Surrogate-model predictions

Q: What does ML-r2SCAN+rVV10 give for a tetragonal Ni2B(101)/tetragonal NbAs(001) junction?
A: The work of separation (WoS) is 4.57 J m-2.

Q: What does ML-r2SCAN+rVV10 give for a cubic TbHg(100)/cubic Co(111) junction?
A: The work of separation (WoS) is 3.48 J m-2.

Task: estimate the ML-r2SCAN+rVV10 result for a hexagonal CuS(0001)/tetragonal PdHg(101) junction.
Answer: work of separation (WoS) 1.44 J m-2

Q: What does ML-r2SCAN+rVV10 give for Cd(0001) on top of rock salt-structured KCl(110) (remark: this method failed a lab check: a work of adhesion's change between two substrates)?
A: The interfacial cleavage energy is 0.37 J m-2.

Task: estimate the ML-r2SCAN+rVV10 result for a cubic Pd3Sn(110)/orthorhombic Ru5Si3(110) junction.
Answer: work of separation (WoS) 4.21 J m-2

Q: What does ML-r2SCAN+rVV10 give for R3c BiAlO3(11-20) on I-42d AgInSe2(101)?
A: The work of separation (WoS) is 0.86 J m-2.

Q: What does ML-r2SCAN+rVV10 give for an orthorhombic NbB(010)/tetragonal Ni2B(101) junction?
A: The work of separation (WoS) is 5.27 J m-2.

Q: What does ML-r2SCAN+rVV10 give for R-3m Y2C(0001) on F-43m GaAs(110) (remark: this method failed a lab check: work of separation)?
A: The work of separation (WoS) is 2.14 J m-2.

Q: What does ML-r2SCAN+rVV10 give for Fm-3m VN(100) on P-3m1 BaMg2P2(10-11) (remark: this method failed a lab check: work of separation)?
A: The work of separation (WoS) is 0.89 J m-2.

Q: What does ML-r2SCAN+rVV10 give for Fm-3m Pt(111) on Fm-3m RbI(100) (remark: this method failed a lab check: work of separation)?
A: The work of separation (WoS) is 0.68 J m-2.

Q: What does ML-r2SCAN+rVV10 give for a tetragonal Ba2CaWO6(110)/orthorhombic SiSe2(010) junction?
A: The work of separation (WoS) is 0.36 J m-2.

Q: What does ML-r2SCAN+rVV10 give for a tetragonal MoO2(001)/W(100) [Im-3m] junction?
A: The work of separation (WoS) is 4.09 J m-2.

Q: What does ML-r2SCAN+rVV10 give for a monoclinic NbSe3(001)/cubic CsPbF3(100) junction (remark: this method failed a lab check: work of separation)?
A: The work of separation (WoS) is 0.37 J m-2.

Q: What does ML-r2SCAN+rVV10 give for V(110) on Ta-ended Ta2N(0001) (ε-Fe2N structure) (remark: this method has passed no lab check, and failed one on pairs that react)?
A: The interfacial cleavage energy is 5.64 J m-2.

Task: estimate the ML-r2SCAN+rVV10 result for P63/mmc Ti(0001) on Im-3m Ta(110).
Answer: work of separation (WoS) 4.73 J m-2

Task: estimate the ML-r2SCAN+rVV10 result for a cubic Pb(111)/hexagonal PtSn(10-10) junction.
Answer: work of separation (WoS) 1.39 J m-2

Task: estimate the ML-r2SCAN+rVV10 result for P63/mmc Re(0001) on C2/m CuNbO3(021) (remark: this method failed a lab check: work of separation).
Answer: work of separation (WoS) 1.49 J m-2

Task: estimate the ML-r2SCAN+rVV10 result for an orthorhombic PtO2(100)/tetragonal Si3Ge(112) [diamond structure (110)] junction.
Answer: work of separation (WoS) 4.2 J m-2

Task: estimate the ML-r2SCAN+rVV10 result for a HfO2(110) [Pca2_1]/tetragonal CdZnTe2(112) [zincblende (110)] junction.
Answer: work of separation (WoS) 0.61 J m-2

Task: estimate the ML-r2SCAN+rVV10 result for a tetragonal Bi2O2Se(101)/hexagonal PrBr3(11-20) junction.
Answer: work of separation (WoS) 0.22 J m-2

Q: What does ML-r2SCAN+rVV10 give for a cubic BaS(100)/orthorhombic LiC(011) junction?
A: The work of separation (WoS) is 0.49 J m-2.

Task: estimate the ML-r2SCAN+rVV10 result for a cubic ErMg(110)/orthorhombic Ag2BaSnSe4(001) junction (remark: this method failed a lab check: work of separation).
Answer: work of separation (WoS) 2.14 J m-2

Task: estimate the ML-r2SCAN+rVV10 result for I4/mmm NbPd3(001) on Pm-3m CuAu3(100).
Answer: work of separation (WoS) 4.42 J m-2

Q: What does ML-r2SCAN+rVV10 give for an orthorhombic LaRh(010)/monoclinic Ni3Sn4(100) junction?
A: The work of separation (WoS) is 2.16 J m-2.